Estimated by a model fitted to DFT

| Crystal | Functional | Remark | Result |
|---|---|---|---|
| Re(0001) on Na2O(111) (antifluorite structure) | ML-estimated r²SCAN+rVV10 | this method failed a lab check: a work of adhesion's change between two substrates | separation work 0.56 J/m2 |
| tetragonal Nb4N5(001) on tetragonal TaP(001) | ML-estimated r²SCAN+rVV10 | - | ideal work of separation (W_sep) 3.48 J/m2 |
| monoclinic As2Te3(100) on cubic RbF(100) | ML-estimated r²SCAN+rVV10 | - | ideal work of separation (W_sep) 0.16 J/m2 |
| monoclinic NbTe2(20-1) on MgCu2-type NdPt2(111) | ML-estimated r²SCAN+rVV10 | - | ideal work of separation (W_sep) 1.71 J/m2 |